Properties predicted by machine learning (not first-principles results)

| Formula | Method | Remark | Result |
|---|---|---|---|
| amorphous Ga₀.₄₈Se₀.₃₄Si₀.₁₂As₀.₀₆ | ML-hybrid DFT (HSE06) | a learned potential made the glass | estimated energy gap excluding band tails 2.2 eV |
| amorphous S₀.₅₉Ga₀.₃Ge₀.₁₁ | ML-r2SCAN+D3 | a learned potential made the glass | estimated energy gap excluding band tails 2.4 eV |
| amorphous silicon aluminum oxynitride (Si₀.₉₄Al₀.₀₆O₁.₀₆₈N₀.₆₀₁) | ML-hybrid DFT (HSE06) | a learned potential made the glass | estimated gap with tail states 4.7 eV |
| amorphous Al79Sr12V9 oxide | ML-DFT (r2SCAN) | a learned potential made the glass | estimated gap with tail states 3.2 eV |
| amorphous Se₀.₆₁Sb₀.₃₉ | ML-r2SCAN+D3 | a learned potential made the glass | estimated energy gap excluding band tails 1.4 eV |
| amorphous Te₀.₅₂As₀.₂Se₀.₁₁Sb₀.₁Si₀.₀₇ | ML-hybrid DFT (HSE06) | a learned potential made the glass | estimated energy gap excluding band tails 1.5 eV |
| amorphous Ge₀.₄₃Al₀.₂₆S₀.₂₁Se₀.₁ | ML-r2SCAN+D3 | a learned potential made the glass | estimated energy gap excluding band tails 1.8 eV |
| amorphous Al₀.₄₈Si₀.₄₂Y₀.₁Ox | ML-DFT (r2SCAN) | a learned potential made the glass | estimated gap with tail states 4.5 eV |
| amorphous Si₀.₆Al₀.₂₆Ta₀.₁₄Ox | ML-hybrid DFT (HSE06) | a learned potential made the glass | estimated gap with tail states 5.1 eV |
| amorphous Al87Sc10Y3 oxide | ML-hybrid DFT (HSE06) | a learned potential made the glass | estimated gap with tail states 5.3 eV |
| amorphous Sb45Sr35Mg11Sc9 oxide | ML-hybrid DFT (HSE06) | a learned potential made the glass | estimated gap with tail states 4.2 eV |
| amorphous S9Ge7Se84 | ML-r2SCAN+D3 | a learned potential made the glass | estimated energy gap excluding band tails 1.7 eV |
| amorphous Mg₀.₉₄Y₀.₀₆Ox | ML-hybrid DFT (HSE06) | a learned potential made the glass | estimated gap with tail states 4.3 eV |
| amorphous Te₀.₈₁Si₀.₁₉ | ML-r2SCAN+D3 | a learned potential made the glass | estimated energy gap excluding band tails 1.1 eV |
| amorphous S₀.₃₆Ga₀.₃Ge₀.₂Si₀.₁₄ | ML-r2SCAN+D3 | a learned potential made the glass | estimated energy gap excluding band tails 1.7 eV |
| amorphous Si₀.₇₁La₀.₁₆Ta₀.₁₃Ox | ML-DFT (r2SCAN) | a learned potential made the glass | estimated gap with tail states 4.2 eV |
| amorphous Si₀.₄₃Y₀.₃₇Ta₀.₂Ox | ML-hybrid DFT (HSE06) | a learned potential made the glass | estimated gap with tail states 5.3 eV |
| amorphous La₀.₃₈Sr₀.₃₆Al₀.₂₆Ox | ML-hybrid DFT (HSE06) | a learned potential made the glass | estimated gap with tail states 4.6 eV |
| amorphous Ti₀.₅₃Al₀.₃₈Ta₀.₀₉Ox | ML-DFT (r2SCAN) | a learned potential made the glass | estimated gap with tail states 3.0 eV |
| amorphous Ge52Sb17Te31 | ML-r2SCAN+D3 | a learned potential made the glass | estimated energy gap excluding band tails 1.0 eV |
| amorphous titanium silicon oxynitride (Ti₀.₅₆Si₀.₄₄ON₀.₆₆₇) | ML-DFT (r2SCAN) | a learned potential made the glass | estimated gap with tail states 1.9 eV |
| amorphous Si63Al37 oxynitride with 39% N | ML-hybrid DFT (HSE06) | a learned potential made the glass | estimated gap with tail states 4.5 eV |
| amorphous silicon titanium strontium yttrium oxynitride (Si₀.₄₄Ti₀.₂₃Sr₀.₂₁Y₀.₁₂O₀.₉₉₅N₀.₄₉) | ML-DFT (r2SCAN) | a learned potential made the glass | estimated gap with tail states 2.4 eV |
| amorphous Si₀.₆₄Ti₀.₂₆La₀.₁Ox | ML-hybrid DFT (HSE06) | a learned potential made the glass | estimated gap with tail states 4.7 eV |